# Neural-network predictions for real and hypothetical materials

[ML-r2SCAN] HfMg2Ti8B2N10 in P1: V/N = 9.77 Å3/atom
[ML-r2SCAN] Zn2Ga2PdPt10 in R-3m: ε_2^inter(2 eV) = 20.8
[ML-r2SCAN] Ir2MoO6 in P42/mnm: cohesive energy = 5.44 eV per atom
[ML-r2SCAN] Mg2PtZn4Ge3 in P-4m2: mean imaginary part of the interband dielectric function from 800 to 2500 nm = 23.0
[ML-r2SCAN+U+rVV10] Cd2Cl8Sn in C2/m, monoclinic: magnetic moment = 0.000 μB per atom
[ML-r2SCAN] AlAu4Ge in C2/c, monoclinic: V/N = 18.1 Å3/atom
[ML-r2SCAN+U+rVV10] (010)-oriented F3MnNa surface in P-1, triclinic, from the bulk band edges: EA = 1.72 eV
[ML-r2SCAN+rVV10 and r2SCAN] Cd2Mg6NiO9 in P1, triclinic: electron polaron binding energy = 112 meV
[ML-r2SCAN+rVV10] BaBiCa in I4/mmm, tetragonal: v_F,rms = 2.29 ×10⁵ m/s
[ML-r2SCAN+rVV10 shifted to the HSE06 gap] Cl8PaSr2 in C2/m, monoclinic: n(589 nm) = 1.76
[ML-r2SCAN+rVV10 shifted to the HSE06 gap] S2SeTl6 in P31m, trigonal: direct optical absorption onset E_onset at 1 μm⁻¹ = 1.46 eV
[ML-r2SCAN] Ca2Sn in Fm-3m, cubic: energy difference between the first and second conduction bands = 1.06 eV